Predictions of a model fitted to DFT for possibly hypothetical materials (not first-principles results).

| Crystal | Symmetry | Case | Theory | Remark | Formation energy in the 0 charge state with the Fermi level at the valence band maximum [eV] |
|---|---|---|---|---|---|
| Au3NbSe2S2 | Cmm2 | Au on Nb's site, in the growth that favours it most | ML-r2SCAN with HSE06 band edges | further charges may be stable | 2.0 |
| orthorhombic BaCaGe | Pnma | Tb at the Ca position (Tb_Ca), in the growth regime where the defect forms most readily | ML-r2SCAN with HSE06 band edges | further charges may be stable | 0.2 |
| tetragonal SrGe2P2 | P42mc | Si at the P position (Si_P), in the growth regime where the defect forms most readily | ML-r2SCAN with HSE06 band edges | further charges may be stable | 2.1 |
| tetragonal ZnMgSe2 | P-4m2 | Se-on-Zn antisite (Se_Zn), in the growth regime where the defect forms most readily | ML-r2SCAN with HSE06 band edges | further charges may be stable | 1.7 |
| tetragonal HgAg2GeS4 | I-42m | Ag-on-Hg antisite (Ag_Hg), in the growth regime where the defect forms most readily | ML-r2SCAN with HSE06 band edges | further charges may be stable | 0.7 |
| orthorhombic BaSiN2 | Pna21 | La at the Ba position (La_Ba), in the growth regime where the defect forms most readily | ML-r2SCAN with HSE06 band edges | further charges may be stable | 1.3 |
| Ca2BiTaO6 | P21 | N on O's site, in the growth that favours it most | ML-r2SCAN with HSE06 band edges | further charges may be stable | 3.7 |
| monoclinic RaZn2As2O8 | P21/c | Cl at the O position (Cl_O), in the growth regime where the defect forms most readily | ML-r2SCAN with HSE06 band edges | further charges may be stable | 2.1 |